{"compound": "Ni2ZnTcO6", "space_group": "P2/c", "method": "ML-hybrid DFT (HSE06)", "predicted energy gap [eV]": 1.24}